These calculated values have been blurred a little, so none is exact

cubic Y2O3, complex formed by a Ge substitutional on Y and a Ca substitutional on Y / approximate DFT-HSE06 (remark: some electrons of Ca_Y–Ge_Y(-3) may be the host's own) / (2-/3-) level relative to the valence band maximum: 5.24 eV
Si, complex formed by a substitutional Sn impurity and a substitutional Ga impurity / approximate DFT-HSE06 / (0/-) level relative to the valence band maximum: 0.22 eV